Estimates, from a fitted model

# ML-estimated bulk modulus [GPa]; ML-estimated Debye θ [kelvin]; ML-estimated Young's modulus [GPa]
Ga2EuPd2, 86 190 70
Ca2O3, 106 560 142
Er6Sc2Ti6Fe2O27, 184 510 202
Ba4Lu2Cu2O9, 101 320 125
hexagonal dysprosium(III) hydride, 87 430 131
Sm4Ho2CuS10 [#14], 77 290 93
MgBr5Cl9, 8.5 130 11.1
BaCuSb2, 49.3 230 64
NdHO2, 94 360 105
Sr0.962Pb0.038O, 92 400 137
CuAs, 82 260 76
Tb5Sn3Br, 64 230 91
Ge0.68Sn0.32, 65 290 85
La4.75Ce0.25Ti5O17.05, 146 470 193
AgGaTe1.9S0.1 [#122], 42.5 180 47.5
Fe2P0.96As0.04 [P-62m], 168 500 237
Ti0.2Mn0.8B1.97, 216 890 417
CsOsO3, 49.4 220 60
Ti3Ni0.13Ga0.87, 116 390 141
Co4Si2S7(SH)2 [#36], 45.5 310 63
InSn2, 44.9 140 34.0
Ni4Sb5.73Sn6.27, 87 260 111
Ni0.04Ti0.96C0.91, 241 910 453
Fe1.9Mg0.1SiO4, 143 520 138
FeLa2O4, 126 380 145
ZrTa2, 143 180 91
NaP(SiO3)2, 58 510 85
TbH3, 85 430 128
La2ScPO7, 129 450 150
Ga0.9Al0.1V4S8, 110 400 111
Bi3SI [#160], 32.6 130 33.3
SrIrB3, 167 470 260